Machine-learning estimates, not calculations

Within ML-HSE06, the lutetium-tin pair (Lu_Hf–Sn_Hf) in monoclinic HfO2 (remark: shallow levels aren't counted) is found to have an E(+1/0) - E_VBM of 0.24 eV.
The gallium-nitrogen pair (Ga_Si–N_Si) in 4H-SiC (#186) was studied in estimated HSE06 (remark: shallow levels aren't counted), where its E(-1/-2) - E_VBM equals 2.99 eV.
The silicon-beryllium pair (Si_Hf–Be_i) in ordered Hf0.5Zr0.5O2 (#7) (an ordered alloy) was studied in surrogate HSE06 (remark: shallow levels aren't counted), where its E(+2/0) - E_VBM equals 4.17 eV.
Within surrogate HSE06, the niobium-hydrogen pair (Nb_Si–H_i) in α-quartz SiO2 (#154) (remark: shallow levels aren't counted) is found to have an E(+2/+1) - E_VBM of 3.28 eV.
The phosphorus-nitrogen pair (P_Zn–N_i) in InGaZnO4 (#10) (an ordered alloy) was studied in ML-estimated HSE06 (remark: shallow levels aren't counted), where its E(+1/0) - E_VBM equals 2.69 eV.
The phosphorus-vacancy pair (P_O–V_O) in bixbyite Y2O3 was studied in surrogate HSE06 (remark: shallow levels aren't counted), where its E(+1/0) - E_VBM equals 3.83 eV.